tetragonal Fe11Ni8Pd14Rh (No. 99) | ML-r2SCAN | estimated bandgap 0.00 eV
Na2CuW2O8 (P-1) | ML-r2SCAN and HSE06 | high-frequency dielectric constant ε_∞ 3.75
hexagonal B8H2N2Sc7 (No. 189), (11-21) facet | ML-RPBE | RPBE adsorption energy of COOH -2.19 eV
tetragonal AlGaNa2S4 (No. 121) | ML-HSEsol | estimated bandgap 3.91 eV